Surrogate-model predictions

[surrogate HSE06] diamond cubic silicon (#227), copper–sodium defect pair (Cu_{i}–Na_{i}) (remark: shallow levels aren't counted): ε(+/0) − Ev = 0.95 eV
[ML-HSE06] rutile SnO2 (P42/mnm), Ta on Sn's site next to W on Sn's site: Eb (Ta_{Sn} (q = +1) + W_{Sn} (q = +1) ⇌ (Ta_{Sn}–W_{Sn}) (q = +2), energy cost of separating the pair) = -0.23 eV
[surrogate HSE06] α-aluminum oxide, iron–sodium defect pair (Fe_{Al}–Na_{i}): Eb (Fe_{Al} (q = 0) + Na_{i} (q = +1) ⇌ (Fe_{Al}–Na_{i}) (q = +1), energy cost of separating the pair) = 0.15 eV
[ML-estimated HSE06] hafnium silicate (HfSiO4) (#141), strontium–chlorine defect pair (Sr_{Hf}–Cl_{i}) (remark: shallow levels aren't counted): ε(−/2−) − Ev = 4.16 eV
[ML-predicted HSE06] rutile germania (#136), antimony–sodium defect pair (Sb_{Ge}–Na_{i}) (remark: shallow levels aren't counted): ε(2+/0) − Ev = 3.64 eV
[estimated HSE06] alpha-quartz silica (#154), carbon–oxygen defect pair (C_{O}–O_{i}): Eb (C_{O} (q = 0) + O_{i} (q = -2) ⇌ (C_{O}–O_{i}) (q = -2), energy cost of separating the pair) = 1.39 eV
[ML-HSE06] wurtzite GaN (P63mc), interstitial H next to interstitial Ni: Eb (H_{i} (q = +1) + Ni_{i} (q = +1) ⇌ (H_{i}–Ni_{i}) (q = +2), energy cost of separating the pair) = -0.34 eV
[estimated r2SCAN] polar orthorhombic hafnia (#29), diffusion of the N_{O}-V_{O} complex, singly positive: migration barrier = 1.23 eV
[ML-predicted HSE06] SiC (P63mc), Co migration by the interstitial mechanism, 4H, charge -1: migration barrier = 1.87 eV
[ML-predicted HSE06] sinoite (disilicon dinitride oxide), arsenic–hydrogen defect pair (As_{O}–H_{i}): Eb (As_{O} (q = -1) + H_{i} (q = -1) ⇌ (As_{O}–H_{i}) (q = -2), energy cost of separating the pair) = -0.44 eV
[estimated HSE06] monoclinic zirconium dioxide, potassium–hydrogen defect pair (K_{Zr}–H_{i}) (remark: shallow levels aren't counted): ε(0/2−) − Ev = 1.61 eV
[estimated HSE06] bromellite (beryllium oxide), silicon–nitrogen defect pair (Si_{Be}–N_{i}) (remark: shallow levels aren't counted): ε(2+/+) − Ev = 1.55 eV
[ML-estimated r2SCAN] β-gallium(III) oxide (#12), helium interstitial migration, net charge 0: migration barrier = 0.54 eV
[ML-estimated HSE06] ordered Hf0.5Zr0.5O2 (#7), calcium–magnesium defect pair (Ca_{Hf}–Mg_{Hf}), ordered alloy structure (remark: shallow levels aren't counted): ε(0/−) − Ev = 1.26 eV
[ML-HSE06] zinc blende gallium arsenide (#216), fluorine–silicon defect pair (F_{As}–Si_{As}) (remark: shallow levels aren't counted): ε(+/−) − Ev = 0.96 eV
[ML-predicted HSE06] β-silicon nitride (#176), hafnium–carbon defect pair (Hf_{Si}–C_{i}) (remark: shallow levels aren't counted): Ec − ε(+/0) = 3.75 eV
[estimated HSE06] 2H-WS2 (P63/mmc), N on S's site next to Zn on W's site (remark: shallow levels aren't counted): ε(−/2−) − Ev = 0.75 eV
[estimated HSE06] zinc blende cadmium telluride (#216), diffusion of the Hf_{Cd}-V_{Cd} complex, net charge 0: migration barrier = 1.66 eV
[estimated HSE06] wurtzite AlN (P63mc), B on Al's site next to Fe on Al's site (remark: shallow levels aren't counted): ε(0/−) − Ev = 3.3 eV